{"compound": "calcium silver phosphide (CaAgP)", "space_group": "#198", "method": "ML-r2SCAN+rVV10", "electron effective mass m* [m_0]": 0.67}
{"compound": "potassium lithium beryllium fluoride (KLiBeF4)", "space_group": "#173", "method": "ML-DFT (r2SCAN)", "electron effective mass m* [m_0]": 0.66}
{"compound": "ordered Mg0.25Zn0.75S", "space_group": "#215", "method": "ML-DFT (r2SCAN)", "electron effective mass m* [m_0]": 0.222}
{"compound": "RaMgZn2CO6", "space_group": "#59", "method": "ML-DFT (r2SCAN)", "electron effective mass m* [m_0]": 0.43}
{"compound": "NiTeS4", "space_group": "#2", "method": "ML-r2SCAN+rVV10", "electron effective mass m* [m_0]": 1.06}
{"compound": "sodium bismuth indium selenide (Na2BiInSe4)", "space_group": "#13", "method": "ML-HSE06 with spin-orbit coupling where it matters, over all directions", "electron effective mass m* [m_0]": 0.30}
{"compound": "Tb3CdS2(BH4)2Br4F", "space_group": "Pm", "method": "ML-r2SCAN+rVV10, without spin-orbit coupling, over all directions", "electron effective mass m* [m_0]": 1.24}
{"compound": "silver zinc indium selenide (AgZnInSe3)", "space_group": "#8", "method": "ML-DFT (r2SCAN)", "electron effective mass m* [m_0]": 0.091}
{"compound": "Ba3CaAs2I2", "space_group": "#8", "method": "ML-r2SCAN+rVV10", "electron effective mass m* [m_0]": 0.53}
{"compound": "Dy(NO3)3", "space_group": "P21/c", "method": "ML-r2SCAN+rVV10", "electron effective mass m* [m_0]": 3.9}
{"compound": "rubidium lanthanum protactinium fluoride (Rb3LaPaF11)", "space_group": "#2", "method": "ML-DFT (r2SCAN)", "electron effective mass m* [m_0]": 48}
{"compound": "sodium magnesium beryllium fluoride (NaMgBeF5)", "space_group": "#36", "method": "ML-DFT (r2SCAN)", "electron effective mass m* [m_0]": 0.61}
{"compound": "Ra2Sr(PO4)2", "space_group": "C2/m", "method": "ML-DFT (r2SCAN)", "electron effective mass m* [m_0]": 0.45}
{"compound": "Ba8As3PI4", "space_group": "#157", "method": "ML-r2SCAN+rVV10", "electron effective mass m* [m_0]": 0.53}
{"compound": "cesium rubidium fluoride (Cs5Rb2F7)", "space_group": "#14", "method": "ML-DFT (r2SCAN)", "electron effective mass m* [m_0]": 0.46}
{"compound": "sodium iridium lead hydride (NaIrPbH6)", "space_group": "#156", "method": "ML-DFT (r2SCAN)", "electron effective mass m* [m_0]": 0.53}
{"compound": "barium gallium tin nitride (BaGa2SnN4)", "space_group": "#121", "method": "ML-HSE06 with spin-orbit coupling where it matters, over all directions", "electron effective mass m* [m_0]": 0.193}
{"compound": "potassium calcium mercury chloride (KCaHgCl5)", "space_group": "#15", "method": "ML-r2SCAN+rVV10", "electron effective mass m* [m_0]": 0.72}
{"compound": "Ba2MnB6O12", "space_group": "#85", "method": "ML-DFT (r2SCAN)", "electron effective mass m* [m_0]": 0.74}
{"compound": "KHfFe8Ni2O12", "space_group": "#2", "method": "ML-r2SCAN+U", "electron effective mass m* [m_0]": 5.7}
{"compound": "SrTi(CN)4·5H2O", "space_group": "#12", "method": "ML-r2SCAN+rVV10", "electron effective mass m* [m_0]": 8.5}
{"compound": "calcium manganese fluoride (CaMnF6)", "space_group": "#163", "method": "ML-r2SCAN+U", "electron effective mass m* [m_0]": 14.8}
{"compound": "Ge8H24N7Nb", "space_group": "#12", "method": "ML-r2SCAN+rVV10", "electron effective mass m* [m_0]": 2.50}
{"compound": "lithium silver bromide (LiAg5Br6)", "space_group": "#43", "method": "ML-DFT (r2SCAN)", "electron effective mass m* [m_0]": 0.29}
{"compound": "SrSn(AsO4)2", "space_group": "#12", "method": "ML-DFT (r2SCAN)", "electron effective mass m* [m_0]": 0.46}
{"compound": "Sr3Al2H2O5", "space_group": "#14", "method": "ML-DFT (r2SCAN)", "electron effective mass m* [m_0]": 1.00}
{"compound": "BaCu2(AsO4)2", "space_group": "#14", "method": "ML-DFT (r2SCAN)", "electron effective mass m* [m_0]": 19.2}
{"compound": "Ba2CaBi2Si4S14", "space_group": "#2", "method": "ML-r2SCAN+U", "electron effective mass m* [m_0]": 1.21}
{"compound": "LiNdAlS3Cl12", "space_group": "#2", "method": "ML-r2SCAN+rVV10", "electron effective mass m* [m_0]": 20.1}
{"compound": "ordered ZnSe0.875S0.125", "space_group": "#216", "method": "ML-r2SCAN+rVV10", "electron effective mass m* [m_0]": 0.143}
{"compound": "AlO(NO3)", "space_group": "#54", "method": "ML-r2SCAN+rVV10", "electron effective mass m* [m_0]": 6.0}
{"compound": "Pb2TlSbO6", "space_group": "#15", "method": "ML-DFT (r2SCAN)", "electron effective mass m* [m_0]": 0.70}